Rough figures, taken from calculations and perturbed at random

wurtzite beryllia, diffusion of interstitial lithium, 1+ charge state; approximate r2SCAN; migration barrier (within the (0 0 1) plane): 1.12 eV
La2O3 (P-3m1), Zn migration by the interstitial mechanism, hexagonal, charge 0; approximate r2SCAN; migration barrier (within the (0 0 1) plane): 1.17 eV
elemental silver (Ag), copper–vacancy pair moving on the silver sublattice; approximate r2SCAN; migration barrier (in all three dimensions): 0.96 eV
molybdenum (Mo), diffusion of interstitial boron; approximate r2SCAN; migration barrier (in all three dimensions): 1.49 eV